# Machine-learning estimates for materials that may not exist

[ML-r2SCAN+rVV10] ML InSe/RhTe2: ideal work of separation (unrelaxed) = 0.3 J/m^2
[ML-r2SCAN+rVV10] ML InSe/PtTe: ideal work of separation (unrelaxed) = 0.3 J/m^2
[ML-r2SCAN+rVV10] monolayer ZrS3 on V(110): ideal work of separation (unrelaxed) = 6.0 J/m^2
[ML-r2SCAN+rVV10] monolayer WSSe (S side down) on TiN(110): ideal work of separation (unrelaxed) = 1.2 J/m^2
[ML-r2SCAN+rVV10] ML GaTe/AuIn2 (111): ideal work of separation (unrelaxed) = 0.3 J/m^2
[ML-r2SCAN+rVV10] monolayer HfSe2 on Cu(100): ideal work of separation (unrelaxed) = 0.9 J/m^2
[ML-r2SCAN+rVV10] ML GeS/TaS2: ideal work of separation (unrelaxed) = 0.4 J/m^2
[ML-r2SCAN+rVV10] ML ZrS2/HfTe2: ideal work of separation (unrelaxed) = 0.2 J/m^2
[ML-r2SCAN+rVV10] ML MoSi2N4/Cr (100): ideal work of separation (unrelaxed) = 1.3 J/m^2
[ML-r2SCAN+rVV10] ML GeSe/Cr (100): ideal work of separation (unrelaxed) = 5.2 J/m^2
[ML-r2SCAN+rVV10] monolayer WSSe (Se side down) on Al(110): ideal work of separation (unrelaxed) = 0.5 J/m^2
[ML-r2SCAN+rVV10] ML GaS/Mo (100): ideal work of separation (unrelaxed) = 4.4 J/m^2